Provenance: each value below was estimated by a machine-learned model emulating the named method, and none was calculated or measured. Some random noise has been added.

Entry for oxygen-site bromine next to oxygen-site antimony in rutile TiO2 (P42/mnm): estimated HSE06 Eb (positive = bound) for neutral defects = 1.3 eV.
For a vacancy–Ni defect pair ($\mathrm{Vac_{Si}}$–$\mathrm{Ni_{i}}$) in zinc-blende Si$_{0.5}$Ge$_{0.5}$ (F$\bar{4}$3m, alloy with ordered site occupancy), the binding energy (positive if they attract) (between neutral defects) expected from estimated HSE06 is about 3.2 eV.
In the case of an interface between a-Zr₀.₈Sc₀.₂O₁.₉ and Ge(001) containing a single arsenic atom replacing Ge (remark: an idealized interface; a learned potential made the glass), the best-site segregation energy (interface minus semiconductor interior) from estimated r²SCAN is -0.71 eV.
Using estimated HSE06, we find that the E$_{bind}$ (neutral defects, positive means attraction) for the Bi-Be pair (Bi$_{\mathrm{La}}$–Be$_{\mathrm{Al}}$) in rhombohedral LaAlO$_3$ is 4.0 eV.
Density functional theory with estimated r²SCAN puts the segregation energy (best interface site versus semiconductor bulk, negative values favour pile-up) for one copper atom in an interstitial position placed at the CoSi₂-on-Si(110) interface (remark: an idealized interface) at -0.69 eV.
The pairing energy for neutral pair from neutral constituents (positive if bound) that estimated HSE06 assigns to the P_As-Li_i associate in cubic boron monoarsenide (No. 216) is 1.02 eV.
Next is nitrogen occupying one Si site at the interface that Si(110) forms with Yb (remark: an idealized interface), where estimated r²SCAN puts the dopant segregation energy at -3.62 eV.
